compound & space group & case & functional & remark & result \\
\hline
lanthanum tin oxide (La12SnO20) & I23 & - & ML-r2SCAN meta-GGA & - & mean linear thermal expansion at 300 K 10.5 ppm/K \\
a-SiO2/a-HfO2 interface with Pa–Nb oxide interlayer (cation ratio 75:25) & - & - & ML-r2SCAN meta-GGA & a learned potential made the glass; this method failed a lab check; the HfO2 is largely crystalline & threshold shift -0.199 V \\
intermetallic PdNi4Ru8 & I4/mmm & - & ML-r2SCAN meta-GGA & - & resistivity at 300 K 31.3 μΩ cm \\
yttrium bismuth oxide (YBiO4) & P2/c & Cr-on-Bi substitution & ML-HSE06 hybrid DFT & further charges may be stable & transition level above valence band (+1/0) 1.32 eV \\
scandium chromium niobium oxide (ScCrNb2O8) & Imm2 & - & ML-HSE06 hybrid DFT & - & formation energy -2.88 eV per atom \\
Zr3Si deposited on a-ZrO2 & - & - & ML-r2SCAN meta-GGA & a learned potential made the glass; this method failed a lab check & effective work function 3.69 eV \\
largely disordered Lu3Nb deposited on a-Al2O3, with 2 interfacial O atoms per nm² & - & - & ML-r2SCAN meta-GGA & a learned potential made the glass; this method failed a lab check & effective work function 3.29 eV \\
interface of CdS with Al0.3125Ga0.6875P0.125Sb0.875, (001) orientation, at the in-plane lattice constant of AlP0.3125Sb0.6875 & - & - & ML-HSE06 + SOC & this method failed a lab check & electron barrier from the first layer into the second 0.92 eV \\
Ga2AsSb(110) contacted by ZrNi3 & - & - & ML-r2SCAN with HSE06 band edges & this method failed a lab check & electron barrier 0.04 eV \\
Cmcm NiB(010) on F-43m InP(110) & - & - & ML-r2SCAN+rVV10 with HSE06 band edges & this method failed a lab check & electron barrier 0.42 eV \\
barium lanthanum zinc selenide (BaLa2ZnSe5) & Pnma & (100) surface plane & ML-r2SCAN+rVV10 & - & surface energy 0.74 J/m² \\
Li2Sr2Mg2Ge2Te4Se3 & Cm & - & ML-r2SCAN meta-GGA & - & electronic permittivity 8.4 \\